| Crystal | Space group | System | Functional | Remark | Result |
|---|---|---|---|---|---|
| Ta3Sn on amorphous HfSiO4 | - | - | ML-r2SCAN | a learned potential made the glass; this method failed a lab check | effective gate work function φ_m,eff 4.43 eV |
| Cs7Fe7O12(O2)2 | Cmcm | (151) surface | ML-r2SCAN+U | - | valence band maximum below the vacuum level 3.54 eV |
| amorphous magnesium silicon lanthanum oxynitride (Mg0.71Si0.21La0.08O0.894N0.238) | - | - | ML-r2SCAN | a learned potential made the glass | estimated E_gap (incl. tail states) 2.83 eV |
| a-Se0.85Pb0.08Sn0.07 | - | - | ML-r2SCAN+rVV10 | a learned potential made the glass | tensile modulus 14.8 GPa |
| B2O2S | R-3c, rhombohedral | - | ML-r2SCAN+rVV10 | - | electron effective mass 0.92 m_0 |
| Ga3O7P | R3m, rhombohedral | magnesium substituting for gallium, at the defect's most favorable μ limit | ML-r2SCAN with HSE06 band edges | further charges may be stable | formation energy (E_F = E_g/2) 0.96 eV |
| AlAgCu2(211) surface | Fm-3m, cubic | - | ML-PBEsol | - | E_surf 1.53 J m-2 |
| a-Al0.93Mg0.07O1.47 | - | - | ML-r2SCAN | a learned potential made the glass | static dielectric constant 8.6 |
| Pd8P2Bi | P4/mmm, tetragonal | - | ML-r2SCAN | - | estimated energy band gap 0.00 eV |
| amorphous Te45Si44Ta11 oxide | - | - | ML-r2SCAN | a learned potential made the glass | static dielectric constant 11.2 |
| amorphous S63Al37 oxynitride with 23% N | - | - | ML-r2SCAN | a learned potential made the glass | formation energy -2.10 eV/atom |
| TiSi2 (010) [Cmcm] on top of ε-GaSe (0001) | - | - | ML-r2SCAN+rVV10 | this method failed a lab check | ideal work of separation 0.80 J m-2 |
| Cr (110)/monolayer Bi2Se3 contact | - | - | ML-r2SCAN+rVV10 | - | rigid work of separation 5.02 J m-2 |
| Pm-3n Nb3Sn(110) on F-43m BeS(110) | - | - | ML-r2SCAN+rVV10 with HSE06 band edges | this method failed a lab check | barrier height Φ_Bn 1.29 eV |
| a-Se0.73Ba0.2Te0.07 | - | - | ML-r2SCAN+rVV10 | a learned potential made the glass | tensile modulus 19.8 GPa |
| AlTi5Sb3 | Cmcm, orthorhombic | Sb_i migration, path: the easiest | ML-r2SCAN on a learned potential's paths | - | migration barrier E_m 0.82 eV |